Machine-learning estimates (not simulated directly):

Crystal & Space group & Case & Functional & Remark & Result \\
\hline
Ba2Y2O5 & R-3 & evaluated at temperature T = 300 K & ML-r2SCAN meta-GGA & - & lattice thermal conductivity without isotope scattering 3.6 W m⁻¹ K⁻¹ \\
Sr2Zn2O2SeS & P3m1 & N on the S site (NS) & ML-HSE06 hybrid DFT & further charges may be stable & transition level ε(0/-) measured from the VBM 0.93 eV \\
CsLaHgTe3 & Cmcm & (041) surface & ML-r2SCAN meta-GGA & - & γ_surf 0.26 J m⁻² \\
In0.625Ga0.375As/Si on In0.625Al0.375As(001) & - & - & ML-HSE06+SOC & this method failed a lab check & conduction band step from the first layer to the second layer -0.09 eV \\
Sc2VTe5 & P-1 & - & ML-r2SCAN+rVV10 & - & estimated band gap 0.00 eV \\
SmMg4GaAs2O12 & P-3c1 & interstitial As (As(i)) & ML-HSE06 hybrid DFT & further charges may be stable; 4f levels left out & transition level ε(+/0) measured from the VBM 4.44 eV \\
single-layer bismuth selenide on a PdBi2 electrode & - & - & ML-r2SCAN+rVV10 with HSE06 band edges & this method failed a lab check & Schottky barrier height for electrons -0.83 eV \\
LaNi4P2 & P42/mnm & - & ML-r2SCAN meta-GGA & - & plasma energy 2.86 eV \\